Properties predicted by machine learning for materials that may not exist (not simulated directly)

Task: estimate the ML-r²SCAN result for Hf₂RuTi [P4/mmm, No. 123].
Answer: optical dielectric constant (imaginary part, 633 nm) 21.1

Task: estimate the ML-r²SCAN result for YScCSe [P-6m2].
Answer: optical dielectric constant (imaginary part, 633 nm) 10.2

Q: What does ML-r²SCAN give for ScRh₄Sn₆ [I4̄2m, No. 121]?
A: The optical dielectric constant (imaginary part, 633 nm) is 17.4.

Q: What does ML-r2SCAN+rVV10 give for Ba₂IrAl₂ [C2/m, No. 12]?
A: The optical dielectric constant (imaginary part, 633 nm) is 12.5.

Q: What does ML-r²SCAN give for Hg [Cmmm, No. 65]?
A: The optical dielectric constant (imaginary part, 633 nm) is 14.6.

Q: What does ML-r²SCAN give for LaAuY4 [Cmcm]?
A: The optical dielectric constant (imaginary part, 633 nm) is 19.2.

Q: What does ML-r²SCAN give for Zr₃NiSb₅ [P6̄2m, No. 189]?
A: The optical dielectric constant (imaginary part, 633 nm) is 21.5.

Q: What does ML-r²SCAN give for Zr₃V₆CrFe₁₈Mo₄ [I4̄m2, No. 119]?
A: The optical dielectric constant (imaginary part, 633 nm) is 28.0.

Task: estimate the ML-r²SCAN result for TaNi₄Zn₅ [P4/mmm, No. 123].
Answer: optical dielectric constant (imaginary part, 633 nm) 14.9

Q: What does ML-r²SCAN give for HfAgZn [P4/nmm, No. 129]?
A: The optical dielectric constant (imaginary part, 633 nm) is 24.9.

Q: What does ML-r²SCAN give for WAs2Pt6 [C2/m]?
A: The optical dielectric constant (imaginary part, 633 nm) is 30.1.

Task: estimate the ML-r²SCAN result for SbCoIrAl [F4̄3m, No. 216].
Answer: optical dielectric constant (imaginary part, 633 nm) 15.9

Task: estimate the ML-r²SCAN result for La₁₀Al₄Co₂Ni₁₉ [R3̄m, No. 166].
Answer: optical dielectric constant (imaginary part, 633 nm) 22.9

Q: What does ML-r²SCAN give for LaSc₂Al₂ [I4/mmm, No. 139]?
A: The optical dielectric constant (imaginary part, 633 nm) is 19.2.

Task: estimate the ML-r²SCAN result for Y₉Mg₃Ga₂S₇ [Pnma, No. 62].
Answer: optical dielectric constant (imaginary part, 633 nm) 11.4

Task: estimate the ML-r²SCAN result for ZrPd₂Fe [P4/mmm, No. 123].
Answer: optical dielectric constant (imaginary part, 633 nm) 31.6

Q: What does ML-r²SCAN give for ZrPtAu [I4mm, No. 107]?
A: The optical dielectric constant (imaginary part, 633 nm) is 12.7.

Task: estimate the ML-r²SCAN result for TaMn₃VW [R3m, No. 160].
Answer: optical dielectric constant (imaginary part, 633 nm) 33.9

Q: What does ML-r²SCAN give for SrYGaZn [Amm2, No. 38]?
A: The optical dielectric constant (imaginary part, 633 nm) is 12.8.

Q: What does ML-r²SCAN give for Ti₄CoCuTc₂ [Cmm2, No. 35]?
A: The optical dielectric constant (imaginary part, 633 nm) is 26.9.

Q: What does ML-r²SCAN give for V3Ru [Immm]?
A: The optical dielectric constant (imaginary part, 633 nm) is 35.0.

Q: What does ML-r²SCAN give for Sc₁₀Zn₃Ni₆IrRu [P3m1, No. 156]?
A: The optical dielectric constant (imaginary part, 633 nm) is 11.8.

Q: What does ML-r²SCAN give for Mg₃Zn₂₁In₁₂Ni₂ [P4/mmm, No. 123]?
A: The optical dielectric constant (imaginary part, 633 nm) is 25.3.

Task: estimate the ML-r²SCAN result for Au₄AgZn₂ [Immm, No. 71].
Answer: optical dielectric constant (imaginary part, 633 nm) 9.8